Rough figures, taken from calculations and perturbed at random.

The approximate HSE06 functional places the segregation energy from bulk Si for magnesium substituted for germanium or silicon at the interface of Ge grown on Si(111) (1.95×10¹⁴/cm²) at -0.98 eV.
The approximate HSE06 energy of segregation to the interface from within Al0.25Ga0.75N for the Al0.25Ga0.75N/GaN(0001) heterojunction with an interfacial S_N defect (2.85×10¹⁴/cm²) is -0.1 eV.
Property: segregation energy from bulk Si; system: F as an interstitial at the interface of Ge on Si(110) (1.59×10¹⁴ per cm²); approximate HSE06 value: 0.0 eV.
Result for sulfur substituted for germanium or silicon at the interface of Ge grown on Si(001) (0.84×10¹⁴/cm²), approximate r²SCAN level, segregation energy from bulk Si: about 0.08 eV.
According to approximate r²SCAN, the energy of segregation to the interface from within AlAs for Te in place of As at the interface of AlAs on GaAs(001) (1.56×10¹⁴ per cm²) equals 0.0 eV.
Based on approximate HSE06, the energy of segregation to the interface from within GaAs for Bi in place of As at the interface of AlAs on GaAs(001) (1.56×10¹⁴ per cm²) is estimated at 0.03 eV.
[approximate r²SCAN] The segregation energy from bulk Si for thallium substituted for germanium or silicon at the interface of Si0.5Ge0.5 grown on Si(001) (0.84×10¹⁴/cm²) (remark: the alloy is an ordered stand-in) is -0.11 eV.
The approximate HSE06 value of the segregation energy from bulk Ge for Pb in place of Ge or Si at the interface of Ge on Si(001) (1.69×10¹⁴ per cm²) is about 0.02 eV.
Result for tellurium substituted for germanium or silicon at the interface of Si0.75Ge0.25 grown on Si(110) (1.19×10¹⁴/cm²) (remark: the alloy is an ordered stand-in), approximate r²SCAN level, energy of segregation to the interface from within Si0.75Ge0.25: -0.08 eV.
With exchange and correlation described by approximate HSE06, the segregation energy from bulk Si for Ga in place of Ge or Si at the interface of Ge on Si(001) (1.69×10¹⁴ per cm²) is about -0.6 eV.
For the energy of segregation to the interface from within GaSb for the InAs/GaSb(001) heterojunction with an interfacial P_Sb defect (1.33×10¹⁴/cm²), the approximate HSE06 value is -0.08 eV.
The approximate r²SCAN data give the energy of segregation to the interface from within GaAs for Mg in place of Al or Ga at the interface of Al0.25Ga0.75As on GaAs(001) (1.56×10¹⁴ per cm²) as 0.0 eV.
In this work, the energy of segregation to the interface from within GaSb for the InAs/GaSb(001) heterojunction with an interfacial Si_Ga defect (1.33×10¹⁴/cm²) at the approximate HSE06 level is 0.0 eV.
Using approximate r²SCAN, we find that the segregation energy from bulk Si for Sn in place of Ge or Si at the interface of Ge on Si(001) (1.69×10¹⁴ per cm²) is -0.11 eV.
For the In0.5Al0.5P/In0.5Ga0.5P(001) heterojunction with an interfacial Bi_P defect (1.55×10¹⁴/cm²), the energy of segregation to the interface from within In0.5Ga0.5P at the approximate r²SCAN level of theory is about 0.0 eV.
Approximate HSE06 energy of segregation to the interface from within Si0.5Ge0.5 for lead substituted for germanium or silicon at the interface of Si0.5Ge0.5 grown on Si(110) (1.19×10¹⁴/cm²) (remark: the alloy is an ordered stand-in): about 0.0 eV.
Estimated energy of segregation to the interface from within GaN for B in place of Al or Ga at the interface of AlN on GaN(0001) (2.85×10¹⁴ per cm²) (approximate r²SCAN): about 0.0 eV.
